Surrogate-model predictions

3C-SiC [F-43m], N on C's site next to S on C's site by estimated DFT-HSE06 (remark: shallow levels aren't counted) => transition level above valence band (+3/+2) 1.77 eV